Machine-learning estimates, not calculations

1. monoclinic HfO2 (space group P21/c, monoclinic), defect pair of a Mn-on-Hf substitution and a Sn-on-Hf substitution: estimated hybrid DFT (HSE06) pair binding energy for Mn_{Hf}^{-3} + Sn_{Hf}^{-2} -> (Mn_{Hf}–Sn_{Hf})^{-5} (positive means attraction) -1 eV